Formula; Space group; System; Functional; Remark; Result
Mg3ZnO4; Pmn21; (110) surface; ML-r2SCAN+rVV10; -; surface energy per unit area 1.6 J m-2
O4PbRa2; I4/mmm, tetragonal; -; ML-r2SCAN; -; me* 0.4 m_e
SrTi0.5Zr0.5O3/SrHf0.5Zr0.5O3 interface, (001) orientation, at the in-plane lattice constant of PbHfO3; -; -; an ML model of a dielectric-dependent hybrid with spin–orbit coupling; this method failed a lab check; CBM of SrZr0.5Hf0.5O3 relative to SrZr0.5Ti0.5O3 1.3 eV
R-3m TlSbTe2(10-14) on P-4m2 HgCdTe2(100) [zincblende (110)]; -; -; ML-r2SCAN+rVV10 with HSE06 band edges; -; VBM of TlSbTe2 relative to HgCdTe2 0.4 eV